Estimates, from a fitted model

Columns: ML-estimated high-frequency permittivity; ML-estimated Debye temperature [K]; ML-estimated bulk modulus [GPa]; ML-estimated formation enthalpy [eV/atom]; ML-estimated band gap [eV]
BaZn2FeP3, 12, 340, 63, -0.68, 0.67
Eu3Y2S6, 6.0, 280, 62, -2.4, 1.73
Co0.25Ni0.75In2S4, 7.6, 260, 56, -0.67, 1.28
Na3Sc2I6Br3, 3.7, 140, 13.3, -1.6, 2.89
ZnPd2Cl6, 4.0, 170, 18.2, -0.9, 2.17
K2HfMgSe4, 4.9, 200, 29.7, -1.5, 2.52
La3CoO6, 4.4, 370, 121, -3.1, 2.25
KSc0.96Al0.04O2, 3.5, 580, 104, -3.1, 5.57